These calculated values have been blurred a little, so none is exact

silicon, B_Si-Te_Si complex by approximate HSE06 → charge-neutral pair binding energy 1.19 eV
TaN in P-6m2, substitutional Zn on the Ta sublattice diffusing with a Ta vacancy, WC-type by approximate r2SCAN → activation energy for migration (within the (0 0 1) plane) 3.13 eV
Y2O3 in Ia-3, Ga migration by the vacancy mechanism, bixbyite, on Y's site, paired with a vacancy of Y, charge -3 by approximate r2SCAN → rate-limiting migration barrier (in all three dimensions) 2.03 eV
Hf0.5Zr0.5O2 in hafnia's polar orthorhombic form, with Hf and Zr in alternate (001) planes, substitutional tungsten on the hafnium sublattice paired with a missing oxygen atom by approximate HSE06 → complex binding energy, W_Hf(0) + v_O(0) → W_Hf–v_O(0) 1.07 eV